Surrogate-model predictions

Q: What does surrogate r2SCAN+rVV10 give for R-3m RbSmS2(0001) on P63/mmc SrIn2P2(0001)?
A: The interfacial work of separation is 0.36 J m⁻².

Q: What does surrogate r2SCAN+rVV10 give for Sr3GeO(010) [Pnma] on a K2SnCl6(100) [Fm-3m] substrate?
A: The interfacial work of separation is 2.07 J m⁻².

Q: What does surrogate r2SCAN+rVV10 give for Sn(110) [I4_1/amd] on a BaTiO3(100) [P4mm] substrate (remark: this method failed a lab check: work of separation)?
A: The interfacial work of separation is 0.66 J m⁻².

Q: What does surrogate r2SCAN+rVV10 give for LaPt2(110) [Fd-3m] on a SrMg2Bi2(10-11) [P-3m1] substrate (remark: this method failed a lab check: work of separation)?
A: The interfacial work of separation is 1.57 J m⁻².

Task: estimate the surrogate r2SCAN+rVV10 result for MoP(10-11) [P-6m2] on a Pm(0001) [P6_3/mmc] substrate.
Answer: interfacial work of separation 3.21 J m⁻²

Task: estimate the surrogate r2SCAN+rVV10 result for BaMoO3(100) [Pm-3m] on an YScO3(110) [Pnma] substrate (remark: this method failed a lab check: work of separation).
Answer: interfacial work of separation 1.39 J m⁻²

Q: What does surrogate r2SCAN+rVV10 give for NbIr3(110) [Pm-3m] on a LiGa(111) [Fd-3m] substrate?
A: The interfacial work of separation is 3.78 J m⁻².

Task: estimate the surrogate r2SCAN+rVV10 result for Si(100) [Fd-3m] on a SiGe(110) [F-43m] substrate.
Answer: interfacial work of separation 2.69 J m⁻²

Q: What does surrogate r2SCAN+rVV10 give for SrHg(100) [Pm-3m] on a Li2Te(111) [Fm-3m] substrate (remark: this method failed a lab check: work of separation)?
A: The interfacial work of separation is 0.66 J m⁻².

Q: What does surrogate r2SCAN+rVV10 give for Nb5Si3(100) [I4/mcm] on a Mo5Ge3(100) [I4/mcm] substrate?
A: The interfacial work of separation is 3.91 J m⁻².

Q: What does surrogate r2SCAN+rVV10 give for Ti5Te4(110) [I4/m] on a NbN(10-11) [P-6m2] substrate?
A: The interfacial work of separation is 1.81 J m⁻².

Q: What does surrogate r2SCAN+rVV10 give for NaRhO2(10-14) [R-3m] on a FeSi(100) [P2_13] substrate?
A: The interfacial work of separation is 2.76 J m⁻².

Q: What does surrogate r2SCAN+rVV10 give for Pt(111) [Fm-3m] on a CuAl2(101) [I4/mcm] substrate?
A: The interfacial work of separation is 4.34 J m⁻².

Q: What does surrogate r2SCAN+rVV10 give for WC(10-10) [P-6m2] on a Sr(10-11) [P6_3/mmc] substrate?
A: The interfacial work of separation is 2.47 J m⁻².

Task: estimate the surrogate r2SCAN+rVV10 result for Fm-3m BaS(100) on P-3m1 La2O2Se(01-11).
Answer: interfacial work of separation 0.5 J m⁻²

Task: estimate the surrogate r2SCAN+rVV10 result for TiSe2(0001) [P-3m1] on a Bi4Se3(0001) [R-3m] substrate.
Answer: interfacial work of separation 0.38 J m⁻²

Q: What does surrogate r2SCAN+rVV10 give for Pm-3m VRh3(100) on C2/m AlNbO4(20-1) (remark: this method failed a lab check: work of separation)?
A: The interfacial work of separation is 1.22 J m⁻².

Task: estimate the surrogate r2SCAN+rVV10 result for Cu3Al(100) [Pmmn] on a CaGa2As2(11-20) [R-3m] substrate (remark: this method failed a lab check: work of separation).
Answer: interfacial work of separation 1.61 J m⁻²

Q: What does surrogate r2SCAN+rVV10 give for TbZn(110) [Pm-3m] on a PdCu3(100) [Pm-3m] substrate?
A: The interfacial work of separation is 3.29 J m⁻².

Task: estimate the surrogate r2SCAN+rVV10 result for Pm-3m NbO(100) on P4/nmm TaMoN(001).
Answer: interfacial work of separation 4.09 J m⁻²

Task: estimate the surrogate r2SCAN+rVV10 result for Ba3As14(010) [P2_1/c] on a Ba3MgNb2O9(11-20) [P-3m1] substrate.
Answer: interfacial work of separation 0.95 J m⁻²

Task: estimate the surrogate r2SCAN+rVV10 result for LiPd(10-10) [P-6m2] on a Zr(0001) [P6_3/mmc] substrate.
Answer: interfacial work of separation 3.99 J m⁻²

Q: What does surrogate r2SCAN+rVV10 give for Pm-3m ScPt3(111) on P-62m Pd2Si(11-21)?
A: The interfacial work of separation is 3.51 J m⁻².

Q: What does surrogate r2SCAN+rVV10 give for BaNb4O6(001) [P4/mmm] on a Ba2CaWO6(110) [I4/m] substrate (remark: this method failed a lab check: work of separation)?
A: The interfacial work of separation is 2.66 J m⁻².